Approximate values: calculated results with some random noise added.

Using approximate dielectric-dependent hybrid+SOC, we find that the conduction band offset E_c(second layer) − E_c(first layer) for the CaTiO3/Ba0.5Pb0.5TiO3 interface on SrTiO3(001) (remark: this method failed a lab check: barrier for electrons) is about -0.46 eV.
Applied to S in place of Ge at the interface of GaAs on Ge(001) (1.55×10¹⁴ per cm²), approximate r²SCAN gives the change in the band discontinuities (GaAs minus germanium) as about 0.41 eV.
Estimated ε(+2/+1) − E_v for the Si_Hf-Vac_O complex in polar orthorhombic HfO2 (Pca21, No. 29) (approximate r²SCAN): 3.40 eV.
Property: metastable ε(−1/−2) − E_v; system: the O_i defect in β-Si3N4 (remark: the host may rearrange around O_i(-2)); approximate r²SCAN value: about 1.76 eV.
Entry for a film of HfC on 3C-SiC(110) (remark: this method failed its lab check): approximate r2SCAN with HSE06 band edges p-type Schottky barrier = about 2.39 eV.
